Values estimated by a neural network:

Formula, Method, Remark, Conduction band lineup (second layer measured from the first layer) [eV]
GaSb/Zn0.375Cd0.25Mg0.375Se0.875Te0.125 heterostructure (substrate: InP(001)), ML-HSE06+SOC, this method failed a lab check, -0.3
Al0.125Ga0.875As0.8125P0.1875/AlP0.6875Sb0.3125 heterostructure (substrate: InAs(001)), ML-HSE06+SOC, this method failed a lab check, 0.2
InAs0.625P0.375/Al0.6875Ga0.3125As0.4375Sb0.5625 heterostructure (substrate: GaAs0.3125Sb0.6875(001)), ML-HSE06+SOC, this method failed a lab check, 1.0
In0.75Ga0.25P/In0.625Al0.375As0.375P0.625 on InP(110), ML-HSE06+SOC, this method failed a lab check, 0.3
Hg0.625Mg0.375S/In0.0625Al0.9375Sb heterostructure (substrate: InP(110)), ML-HSE06+SOC, this method failed a lab check, 1.0
Cd0.4375Mg0.5625S0.5Se0.5/In0.25Al0.75As0.75Sb0.25 on InP(001), ML-HSE06+SOC, this method failed a lab check, 0.5
Zn0.375Cd0.625S/GaAs0.9375Sb0.0625 heterostructure (substrate: GaP(001)), ML-HSE06+SOC, this method failed a lab check, 0.4
In0.8125Al0.1875As0.25P0.75/In0.1875Al0.25Ga0.5625Sb heterostructure (substrate: GaSb(001)), ML-HSE06+SOC, this method failed a lab check, 0.6
InAs/In0.5625Al0.0625Ga0.375As0.5Sb0.5 heterostructure (substrate: InP0.4375Sb0.5625(001)), ML-HSE06+SOC, this method failed a lab check, 0.4
CdS0.9375Te0.0625/In0.375Ga0.625As heterostructure (substrate: InP(001)), ML-HSE06+SOC, this method failed a lab check, -0.1
CdSe0.1875Te0.8125/GaAs heterostructure (substrate: In0.875Al0.125As(001)), ML-HSE06+SOC, this method failed a lab check, -0.5
Si/Si0.90625Ge0.09375 heterostructure (substrate: Ge(001)), ML-HSE06+SOC, this method failed a lab check, 0.1
GaAs/In0.3125Al0.375Ga0.3125As0.3125Sb0.6875 heterostructure (substrate: GaAs0.4375Sb0.5625(001)), ML-HSE06+SOC, this method failed a lab check, 0.6
Al0.125Ga0.875As0.9375P0.0625/Zn0.8125Cd0.1875S0.875Se0.125 on GaSb(110), ML-HSE06+SOC, this method failed a lab check, 0.2
InAs0.75P0.25/In0.4375Ga0.5625As heterostructure (substrate: GaAs(001)), ML-HSE06+SOC, this method failed a lab check, 0.2
AlAs0.5P0.5/In0.1875Ga0.8125As0.0625P0.9375 heterostructure (substrate: ZnSe(001)), ML-HSE06+SOC, this method failed a lab check, 0.4